Machine-learning estimates, not calculations

Within ML-estimated r2SCAN+rVV10, the interface between Ga(010) and SrMoO4(112) (remark: this method failed a lab check: a work of adhesion's change between two substrates) is found to have a work of interfacial separation per unit area of 0.7 J m-2.